Surrogate-model predictions

tetragonal Bi2O2Se(103) on top of cubic BAs(110)
functional: ML-r2SCAN+rVV10
work of separation: 0.91 J/m²

NaCl-type NaI(100) on top of cubic PbSe(110)
functional: ML-r2SCAN+rVV10
work of separation: 0.27 J/m²

orthorhombic Pd3Te2(021) on top of fcc Cu(111)
functional: ML-r2SCAN+rVV10
work of separation: 2.13 J/m²

CrB-type TaB(111) on top of tetragonal Hf3Ge2(100)
functional: ML-r2SCAN+rVV10
work of separation: 3.87 J/m²

body-centered cubic Ta(110) on top of mullite-type Bi2Al4O9(010)
functional: ML-r2SCAN+rVV10
remark: this method failed a lab check: work of separation
work of separation: 2.02 J/m²

Pnma Ir3Si4(100) on P-3m1 ThCu2P2(10-11)
functional: ML-r2SCAN+rVV10
remark: this method failed a lab check: work of separation
work of separation: 2.03 J/m²

orthorhombic V3B4(001) on top of rutile-type RuO2(100)
functional: ML-r2SCAN+rVV10
work of separation: 5.09 J/m²

Pm-3m YPt3(110) on Cmcm YGe3(010)
functional: ML-r2SCAN+rVV10
work of separation: 4.4 J/m²